{"formula": "Cu2Al2Sc3Rb3O11", "sg": "P2_1/c", "xc": "ML-r2SCAN", "remark": "without LO-TO splitting", "highest phonon wavenumber at q = 0 (without LO–TO splitting) [cm⁻¹]": 824}
{"formula": "melt-quenched amorphous Te51Ge45Ag4", "xc": "ML-r2SCAN+rVV10", "remark": "a learned potential made the glass", "material density [g/cc]": 5.67}
{"formula": "BaGa2Ni2B", "sg": "I41/amd", "xc": "ML-r2SCAN", "resistivity ρ at 300 K [μΩ·cm]": 39.0}
{"formula": "CaAg/AlAs(001) interface", "xc": "ML-r2SCAN with HSE06 band edges", "remark": "this method failed a lab check", "φ_Bn [eV]": 0.44}
{"formula": "W2TiRbK2O9", "sg": "P3m1", "case": "neutral V_O, at the O-rich extreme", "xc": "ML-r2SCAN", "E_form [eV]": 5.77}
{"formula": "ZrN/InGaAs2(110) interface", "xc": "ML-r2SCAN", "interface energy per unit area [J/m²]": 1.48}
{"formula": "CrB/AlGaSb2(001) interface", "xc": "ML-r2SCAN with HSE06 band edges", "remark": "this method failed a lab check", "φ_Bn [eV]": 0.48}
{"formula": "Hg3Pt5", "sg": "P4/mmm", "xc": "ML-r2SCAN", "plasma frequency [eV]": 5.46}